# Values estimated by a neural network for possibly hypothetical materials

| formula | symmetry | theory | incompressibility [GPa] |
|---|---|---|---|
| Cu4PdAl5O10 | R-3m | ML-r2SCAN meta-GGA | 193 |